crystal  space group  functional  birefringence (λ = 589 nm)
NiWO4  I4_1md, tetragonal  ML-r²SCAN+U shifted to the HSE06 gap  0.095
SnSeS  C2/m, monoclinic  ML-r²SCAN+rVV10 shifted to the HSE06 gap  0.30
Li2HfH6  P-62m  ML-r²SCAN shifted to the HSE06 gap  0.109
SiH2At2  C2/m  ML-r²SCAN+rVV10 shifted to the HSE06 gap  0.37
Sr6SbPN2  P6_3/mmc, hexagonal  ML-r²SCAN+rVV10 shifted to the HSE06 gap  0.157
ScSnNbO6  P4_2nm, tetragonal  ML-r²SCAN shifted to the HSE06 gap  0.119
RbSrSbF6  P312, trigonal  ML-r²SCAN+rVV10 shifted to the HSE06 gap  0.029
V3Ag8BF20  P1, triclinic  ML-r²SCAN+U shifted to the HSE06 gap  0.103
Ac2TiN2O2  I4/mmm, tetragonal  ML-r²SCAN shifted to the HSE06 gap  0.43
Sr2HgCdSe4  I-42m, tetragonal  ML-r²SCAN+rVV10 shifted to the HSE06 gap  0.176
In4Se3  Pnnm  an ML model of an independent-particle absorption spectrum (r²SCAN, shifted to HSE06's gap)  0.52
C17H18FeO  P1, triclinic  ML-r²SCAN+rVV10 shifted to the HSE06 gap  0.115
K2Na4SrThP2S11  P1, triclinic  ML-r²SCAN+rVV10 shifted to the HSE06 gap  0.038
Al3VO7  P-1, triclinic  ML-r²SCAN shifted to the HSE06 gap  0.151
Sm2(CN2)3  C2/m  ML-r²SCAN shifted to the HSE06 gap  0.90
Cs2NaAlAs2  Ibam, orthorhombic  ML-r²SCAN+rVV10 shifted to the HSE06 gap  0.194
ZnCdO2  Pmmn, orthorhombic  ML-r²SCAN shifted to the HSE06 gap  0.070
Pb2HgS2I2  C2/m  ML-r²SCAN shifted to the HSE06 gap + SOC  0.26
Sr24Hf5TiO36  P-3, trigonal  ML-r²SCAN shifted to the HSE06 gap  0.0080
K2Ca4CSe3O7  C2/c, monoclinic  ML-r²SCAN shifted to the HSE06 gap  0.25
Mg32Te21Se8S3  Cmmm, orthorhombic  ML-r²SCAN+rVV10 shifted to the HSE06 gap  0.0095
Ca2SnV2O9  P2_1/m, monoclinic  ML-r²SCAN+U shifted to the HSE06 gap  0.070
Ga3CaU2O9  C2/m  ML-r²SCAN+U shifted to the HSE06 gap  0.139
Rb2In3US6  Fmmm, orthorhombic  ML-r²SCAN shifted to the HSE06 gap  0.47
Mn2Co5Br14  P4, tetragonal  ML-r²SCAN+U+rVV10 shifted to the HSE06 gap  0.046
TlMgI3  Cmcm, orthorhombic  ML-r²SCAN+rVV10 shifted to the HSE06 gap  0.040
C2H7MnO8P  P21/c  ML-r²SCAN+U  0.101
Na4BeAs2Se6  C2  ML-r²SCAN shifted to the HSE06 gap  0.42
Ni10Si3O16  R-3m, rhombohedral  ML-r²SCAN+U shifted to the HSE06 gap  0.0109
Si5H8N4O4  Cc, monoclinic  ML-r²SCAN+rVV10 shifted to the HSE06 gap  0.026
TlAsAlSe3  P2_1/m, monoclinic  ML-r²SCAN shifted to the HSE06 gap  0.78
Sr2CrZn2O7  P-42_1m, tetragonal  ML-r²SCAN shifted to the HSE06 gap  0.0247